# ML estimates for known or invented materials

Calculations on the interface of In0.4375Ga0.5625As0.5625P0.4375 with In0.125Ga0.875As0.75Sb0.25 grown on GaAs(001) with ML-HSE06 with spin–orbit coupling (remark: this method failed a lab check) yield a CBM of In0.125Ga0.875As0.75Sb0.25 relative to In0.4375Ga0.5625As0.5625P0.4375 of 0.03 eV.
With ML-HSE06 with spin–orbit coupling, we obtain for the interface of GaSb0.625As0.375 with In0.125Al0.625Ga0.25As0.375Sb0.625 grown on InP(110) (remark: this method failed a lab check) a CBM of In0.125Al0.625Ga0.25As0.375Sb0.625 relative to GaAs0.375Sb0.625 of 0.32 eV.
Calculations on the interface of In0.375Ga0.625As0.875Sb0.125 with In0.125Ga0.875As0.875Sb0.125 grown on InP(001) with ML-HSE06 with spin–orbit coupling (remark: this method failed a lab check) yield a CBM of In0.125Ga0.875As0.875Sb0.125 relative to In0.375Ga0.625As0.875Sb0.125 of 0.10 eV.
With ML-HSE06 with spin–orbit coupling, we obtain for InAs0.3125P0.6875/InAs0.25P0.75 on AlAs0.5625Sb0.4375(001) (remark: this method failed a lab check) a CBM of InAs0.25P0.75 relative to InAs0.3125P0.6875 of 0.03 eV.
With ML-HSE06 with spin–orbit coupling, we obtain for the interface of GaSb0.3125As0.6875 with Hg0.5Zn0.5S0.75Se0.25 grown on InP(110) (remark: this method failed a lab check) a CBM of Hg0.5Zn0.5S0.75Se0.25 relative to GaAs0.6875Sb0.3125 of -0.54 eV.
With ML-HSE06 with spin–orbit coupling, we obtain for the interface of AlSb0.5As0.5 with AlP0.1875As0.8125 grown on GaSb(001) (remark: this method failed a lab check) a CBM of AlAs0.8125P0.1875 relative to AlAs0.5Sb0.5 of -0.38 eV.
Calculations on the interface of In0.125Al0.8125Ga0.0625Sb with Hg0.4375Cd0.1875Mg0.375Se grown on GaSb(001) with ML-HSE06 with spin–orbit coupling (remark: this method failed a lab check) yield a CBM of Hg0.4375Cd0.1875Mg0.375Se relative to In0.125Al0.8125Ga0.0625Sb of -1.26 eV.
Calculations on GaAs0.1875Sb0.8125/InAs0.4375P0.5625 on InP(001) with ML-HSE06 with spin–orbit coupling (remark: this method failed a lab check) yield a CBM of InAs0.4375P0.5625 relative to GaAs0.1875Sb0.8125 of -0.58 eV.
With ML-HSE06 with spin–orbit coupling, we obtain for the interface of In0.3125Ga0.6875P0.125Sb0.875 with InAs grown on InP(001) (remark: this method failed a lab check) a CBM of InAs relative to In0.3125Ga0.6875P0.125Sb0.875 of -0.84 eV.
With ML-HSE06 with spin–orbit coupling, we obtain for the interface of Ge0.78125Si0.21875 with In0.25Ga0.75As0.1875P0.8125 grown on Si0.75Ge0.25(001) (remark: this method failed a lab check) a CBM of In0.25Ga0.75As0.1875P0.8125 relative to Si0.21875Ge0.78125 of 0.16 eV.
Calculations on the interface of In0.0625Al0.1875Ga0.75N with Al0.625In0.375N grown on Mg0.0625Zn0.9375O(0001) with ML-HSE06 with spin–orbit coupling (remark: this method failed a lab check) yield a CBM of In0.375Al0.625N relative to In0.0625Al0.1875Ga0.75N of -0.34 eV.
With ML-HSE06 with spin–orbit coupling, we obtain for the interface of In0.4375Ga0.5625As0.9375Sb0.0625 with In0.25Ga0.75As0.25Sb0.75 grown on InP(001) (remark: this method failed a lab check) a CBM of In0.25Ga0.75As0.25Sb0.75 relative to In0.4375Ga0.5625As0.9375Sb0.0625 of 0.51 eV.
With ML-HSE06 with spin–orbit coupling, we obtain for the interface of Al0.375In0.625P with Ge grown on GaAs(001) (remark: this method failed a lab check) a CBM of Ge relative to In0.625Al0.375P of -0.29 eV.
Calculations on the interface of AlP0.5625As0.4375 with InSb0.5P0.5 grown on Hg0.625Cd0.375S(001) with ML-HSE06 with spin–orbit coupling (remark: this method failed a lab check) yield a CBM of InP0.5Sb0.5 relative to AlAs0.4375P0.5625 of -0.01 eV.
With ML-HSE06 with spin–orbit coupling, we obtain for the interface of GaSb with Ga0.0625Al0.9375As grown on InP(001) (remark: this method failed a lab check) a CBM of Al0.9375Ga0.0625As relative to GaSb of -0.28 eV.
With ML-HSE06 with spin–orbit coupling, we obtain for the interface of Cd0.4375Zn0.5625Se with AlSb0.5As0.5 grown on AlSb(001) (remark: this method failed a lab check) a CBM of AlAs0.5Sb0.5 relative to Zn0.5625Cd0.4375Se of 0.67 eV.